Task: estimate the ML-RPBE result for the (100) facet of Ti19Se12 (C2/m).
Answer: DFT-RPBE adsorption energy E_ads of C 1.56 eV

Task: estimate the ML-RPBE result for the (0001) facet of SrCa4InAl5 (P-6m2).
Answer: DFT-RPBE adsorption energy E_ads of H -0.33 eV